At the ML-r2SCAN with HSE06 band edges level, Sb on Sc's site in ZnSc2S4 (space group Imma) (in the growth that favours it most) (remark: further charges may be stable) shows a formation energy with Fermi level at valence band top (charge -1) of 2.72 eV.
At the ML-r2SCAN with HSE06 band edges level, N on O's site in CaZrSi2O7 (space group C2) (in the growth that favours it most) (remark: further charges may be stable) shows a formation energy with Fermi level at valence band top (charge -1) of 4.73 eV.
According to ML-r2SCAN with HSE06 band edges, the point defect H_i in MgAs2 (space group I4122, No. 98) (growth conditions giving the lowest defect formation energy) (remark: further charges may be stable) has a formation energy with Fermi level at valence band top (charge -1) of 3.03 eV.
According to ML-r2SCAN with HSE06 band edges, the point defect F_Se in BaPd2Se4 (space group P21/m, No. 11) (growth conditions giving the lowest defect formation energy) (remark: further charges may be stable) has a formation energy with Fermi level at valence band top (charge -1) of 2.33 eV.
According to ML-r2SCAN with HSE06 band edges, interstitial P in Mg2P2O7 (space group P21/c) (in the growth that favours it most) (remark: further charges may be stable) has a formation energy with Fermi level at valence band top (charge -1) of 10.65 eV.
According to ML-r2SCAN with HSE06 band edges, interstitial H in YPdSb (space group F-43m) (in the growth that favours it most) (remark: further charges may be stable) has a formation energy with Fermi level at valence band top (charge -1) of 1.67 eV.
At the ML-r2SCAN+rVV10 with HSE06 band edges level, S on Ca's site in Ca4Te2SeS (space group Cm) (in the growth that favours it most) (remark: further charges may be stable) shows a formation energy with Fermi level at valence band top (charge -1) of 3.56 eV.
At the ML-r2SCAN+rVV10 with HSE06 band edges level, the point defect V_Mg in SrMg2Se3 (space group P-3m1, No. 164) (growth conditions giving the lowest defect formation energy) (remark: further charges may be stable) shows a formation energy with Fermi level at valence band top (charge -1) of 2.38 eV.